| crystal | symmetry | method | result |
|---|---|---|---|
| Ta2Zn2Co2Ni8Pt | #8 | ML-r2SCAN meta-GGA | interband ε2 (3 eV) 19 |
| Zn(NH3)CO3 | #33 | ML-r²SCAN+rVV10 and r²SCAN | largest longitudinal g 242 mV m/N |